## Ni3Te2 [P21/m], (001) surface
ML-r2SCAN+rVV10 results
vacuum work function: 4.5 eV

## amorphous Si68Al26Sc6 oxynitride with 12% N
ML-DFT-r2SCAN results
remark: a learned potential made the glass
formation energy per atom: -2.7 eV atom⁻¹

## a-Si0.69Ta0.25Al0.06O1.18N0.61
ML-DFT-r2SCAN results
remark: a learned potential made the glass
estimated bandgap with tail states: 2.5 eV

## CsK(NO3)2 [C2/c]
ML-DFT-HSE06 results
formation energy per atom: -0.9 eV atom⁻¹

## pirquitasite (SnZnAg2S4) [I-4, no. 82], Ag-site Pd, in the growth regime where the defect forms most readily
ML-r2SCAN with HSE06 band edges results
remark: further charges may be stable
ΔHf (EF = E_VBM + Eg/2): 1.1 eV

## ScIn3/GaN (0001)
ML-DFT-r2SCAN results
interface energy E_int: 0.4 J/m²

## Bi2Se3 (0001) on Si (100), lattice match 3
ML-r2SCAN+rVV10 with HSE06 band edges results
valence band offset Ev(film) − Ev(substrate): -0.1 eV

## Sc (10-10)–arsenene monolayer interface
ML-r2SCAN+rVV10 with HSE06 band edges results
remark: this method failed a lab check
electron Schottky barrier: 1.4 eV

## GaSn4Rh [I41/amd, no. 141]
ML-DFT-r2SCAN results
modulus of elasticity in shear: 24 GPa

## HgNiSb(210) [F-43m, no. 216]
an ML model of the study of adsorption in HSE06 (starting from r2SCAN's structures) results
ΔE_O* (HSE06): 1.4 eV

## CdZnBe3Se5 [Pmmm, no. 47]
ML-DFT-r2SCAN results
formation energy per atom: -0.8 eV atom⁻¹

## KNa2BN2 [I4/mmm]
ML-DFT-r2SCAN results
static dielectric constant κ: 9